Learned estimates of DFT results for known or invented materials (not calculations)

[ML-r²SCAN+rVV10] ordered Sn1.5Ge1.5Se4 (321) surface (No. 229): surface energy σ = 0.25 J/m²